Approximate values: calculated results with some random noise added.

Approximate HSE06 hybrid DFT predicts the association energy for neutral pair from neutral constituents (positive = bound) for the chlorine–phosphorus complex (ClC–PSi) in 4H-CSi (P6$_{3}$mc) to be 1.99 eV.
This section concerns the yttrium–zirconium complex (YLa–ZrLa) in hexagonal La$_{2}$O$_{3}$ (remark: a level of Zr_La(0) may be missing), whose association energy for neutral pair from neutral constituents (positive = bound) in approximate HSE06 hybrid DFT is -0.21 eV.
Approximate HSE06 hybrid DFT predicts the association energy for neutral pair from neutral constituents (positive = bound) for the hafnium–silicon complex (HfAl–SiAl) in alpha-Al$_{2}$O$_{3}$ to be about 3.6 eV.
With approximate HSE06 hybrid DFT, the association energy for neutral pair from neutral constituents (positive = bound) for the phosphorus–phosphorus complex (PSi–PSi) in sinoite (N$_{2}$OSi$_{2}$) is 3.64 eV.
Property: association energy for neutral pair from neutral constituents (positive = bound); system: the aluminum–vacancy complex (AlLa–VLa) in hexagonal La$_{2}$O$_{3}$ (P-3m1) (remark: the host may rearrange around Al_La–v_La(0); Al_La–v_La can rearrange into a lower defect; the host may rearrange around v_La(0)); approximate HSE06 hybrid DFT value: about 0.4 eV.
